Estimated by a model fitted to DFT

According to estimated HSE06, W on Al's site next to W on Al's site in α-Al2O3 (R-3c) (remark: shallow levels aren't counted) has a transition level below conduction band (-1/-2) of 1.37 eV. At the ML-predicted HSE06 level, Ga at a site normally held by Zr next to Ge at a site normally held by Zr in HfZrO4 (Pc) (an ordered alloy) shows a binding energy (positive if they attract) (Fermi level at the host's own trapped hole's level) of 0.33 eV. At the ML-estimated HSE06 level, substitutional calcium on the indium sublattice next to substitutional nitrogen on the oxygen sublattice in bixbyite In2O3 (Ia-3) (remark: shallow levels aren't counted) shows a ε(+3/+2) − E_V of 1.23 eV. According to ML-estimated HSE06, Ti substituting Zn and migrating via a Zn vacancy in charge state -2 in ZnTe (F-43m) (zinc-blende) has an energy barrier for diffusion (excluding formation) of 1.5 eV. At the ML-estimated HSE06 level, a nearest-neighbor pair of a Li atom at an interstitial site and Ta substituting for Hf in monoclinic HfO2 shows a neutral complex dissociation energy of 0.82 eV. According to estimated HSE06, substitutional Nb on the Y site adjacent to substitutional Si on the O site in bixbyite Y2O3 has a binding energy (attraction positive) for Nb_Y(+2) + Si_O(+6) → Nb_Y–Si_O(+8) of -1.92 eV. At the ML-predicted HSE06 level, Al on the Ga sublattice next to Se occupying one O site in crystalline InGaZnO4, with Ga and Zn ordered in rows shows a binding energy (positive if they attract) (Al_Ga(0) + Se_O(0) → Al_Ga–Se_O(0)) of -0.07 eV. At the ML-predicted HSE06 level, the first-neighbour pair formed by Li substituting for Ga and an interstitial N atom in wurtzite GaN (P63mc) shows a defect-pair binding energy for Li_Ga(0) + N_i(+1) → Li_Ga–N_i(+1) of 3.47 eV. At the estimated HSE06 level, the Hf_Ti-Cu_i complex in anatase TiO2 shows a charge-conserving binding energy for Hf_Ti(0) + Cu_i(+3) → Hf_Ti–Cu_i(+3) of 0 eV. At the ML-estimated HSE06 level, Sn on Zr's site next to a vacancy of Zr in monoclinic ZrO2 shows a binding energy (positive if they attract) (Sn_Zr(0) + v_Zr(-4) → Sn_Zr–v_Zr(-4)) of 0.27 eV. At the estimated HSE06 level, interstitial Cr adjacent to Al occupying one C site in 3C-SiC (remark: shallow levels aren't counted) shows a +3/+2 level below the conduction band minimum of 1.92 eV. According to ML-HSE06, Cl on Se's site next to interstitial F in cubic ZnSe has a binding energy with pair and constituents neutral of 2.86 eV. According to ML-HSE06, the nearest-neighbour pair of substitutional Zn on the Si site and a single Mg atom replacing Si in low quartz (SiO2) has a pair binding energy at total charge -4 of -2.71 eV. At the surrogate r2SCAN level, interstitial Br carrying total charge -1 in zinc-blende AlAs shows a migration barrier of 1.02 eV. According to ML-estimated HSE06, Cl on O's site next to interstitial Co in beta-Ga2O3 (C2/m) has a binding energy (positive if they attract) (Cl_O(+1) + Co_i(+1) → Cl_O–Co_i(+2)) of -0.52 eV. According to ML-predicted HSE06, interstitial C beside a Ca atom occupying a Mg site in rock-salt MgO has an energy released by the reaction Ca_Mg(0) + C_i(+1) → Ca_Mg–C_i(+1) of 0.17 eV.